{"compound": "GaTa8As", "space_group": "R3m", "method": "ML-r²SCAN", "magnetization M [μ_B/atom]": 0.000}
{"compound": "cubic sodium magnesium silicide (Na2MgSi)", "space_group": "P-43m, cubic", "system": "interstitial sodium", "method": "ML-r2SCAN with HSE06 band edges", "remark": "further charges may be stable", "donor ionization energy (1+/0) [eV]": 0.03}